| Crystal | Space group | Case | Method | Remark | Result |
|---|---|---|---|---|---|
| Cr3Mo on amorphous Al2O3 with 2 O/nm² between them | - | - | ML-DFT-r2SCAN | a learned potential made the glass | work of adhesion Wad for rigid separation 2.24 J m-2 |
| Cs4MoF7 | C2/m | - | ML-DFT-HSE06 | - | predicted E_gap 3.75 eV |
| Ge (100) contacted by PdTe | - | - | ML-r2SCAN with HSE06 band edges | this method failed a lab check | n-type Schottky barrier 0.67 eV |
| Si₁₃H₈I₂ClNO | P1̄, No. 2 | - | ML-r2SCAN+rVV10 | - | me* 1.41 m0 |
| Au (110)/monolayer ZrSe₃ | - | - | ML-r2SCAN+rVV10 | - | work of adhesion W_adh for rigid separation 1.08 J m-2 |
| P-3m1 La2O3(0001) on Cc Cu2SnS3(010) | - | - | ML-r2SCAN+rVV10 with HSE06 band edges | - | valence band step from Cu₂SnS₃ to La₂O₃ -2.09 eV |
| CsIO₃ | R3m, No. 160 | - | ML-DFT-r2SCAN | - | me* 0.66 m0 |
| 44.2ZnO–39.5TiO₂–16.3In₂O₃ glass (mol%) | - | - | ML-DFT-r2SCAN | a learned potential made the glass | static relative permittivity εr 19.3 |
| SrAs2Te2O6 | P-1 | - | ML-r2SCAN+rVV10 | - | predicted E_gap 2.58 eV |
| C₁₂H₂₄Br₂CaN₆O₇ | C2, No. 5 | - | ML-DFT-HSE06 | - | predicted E_gap 5.73 eV |
| SrS₃ | P4̄2₁m, No. 113 | fluorine-for-sulfur substitution (F_S) | ML-DFT-HSE06 | further charges may be stable | charge-state transition level (+1/0) referenced to the VBM 0.47 eV |
| Mg4Si3Ge21Rh16 | Amm2 | (001) surface | ML-DFT-r2SCAN | - | surface energy σ 1.15 J m-2 |
| Hf₀.₉Al₀.₁O₀.₇₉₉N₀.₇₆₇ glass | - | - | ML-r2SCAN+rVV10 | a learned potential made the glass | formation energy per atom -2.67 eV per atom |
| Sr₁₂Cu₅In | Immm, No. 71 | neutral copper monovacancy (V_Cu), Cu-rich chemical potentials | ML-DFT-r2SCAN | - | E_f 0.14 eV |
| Zr₃Ga₂ | P4₁32, No. 213 | - | ML-DFT-r2SCAN | - | bulk elastic modulus 114 GPa |
| CaSe₂ | C2/c, No. 15 | arsenic-for-selenium substitution (As_Se) | ML-DFT-HSE06 | further charges may be stable | charge-state transition level (+1/0) referenced to the VBM 0.13 eV |
| Ru₂Si₃ | Pbcn, No. 60 | chromium-for-silicon substitution (Cr_Si) | ML-r2SCAN with HSE06 band edges | further charges may be stable | charge-state transition level (+1/0) referenced to the VBM 0.23 eV |
| Sb in Ni at 550 K | - | - | ML-DFT-r2SCAN | - | grain-boundary segregation free energy ΔG_seg -0.74 eV |
| Ca3Al2N4 | Pnnm | (110) surface | ML-DFT-r2SCAN | - | E_vac − E_VBM 2.70 eV |
| Ba2YAuO6 | Fm-3m | Dy on Au's site, in the growth that favours it most | ML-r2SCAN+rVV10 with HSE06 band edges | further charges may be stable | defect formation energy at mid-gap 1.38 eV |
| ZrTh₃O₈ | Pmmm, No. 47 | - | ML-DFT-r2SCAN | - | G 87 GPa |
| Ti₂V₂W₃Zn | P4mm, No. 99 | - | ML-DFT-r2SCAN | without LO-TO splitting | ω_max(Γ) 323 1/cm |
| crystalline Ru₃Ta–HfSiO₄ interface, with 4.5 O/nm² at the interface | - | - | ML-DFT-r2SCAN | a learned potential made the glass | work of adhesion Wad for rigid separation 1.51 J m-2 |
| Ti₂FeSb(001) | P2₁/m, No. 11 | - | ML-RPBE | - | nitrogen adsorption energy calculated with the RPBE functional -1.54 eV |